Estimated by a model fitted to DFT

Within ML-predicted HSE06, a complex of Si in place of one La atom and substitutional Sn on the Al sublattice in rhombohedral LaAlO3 (remark: shallow levels aren't counted) is found to have an energy of the 0/-1 transition above the valence band top of 4.86 eV.